Estimated by a model fitted to DFT

We ran ML-DFT-HSE06 on Se on O's site next to Ti on Hf's site in monoclinic HfO2 (P21/c) (remark: shallow levels aren't counted) and found that its (-/2-) level relative to the valence band maximum is 5.22 eV.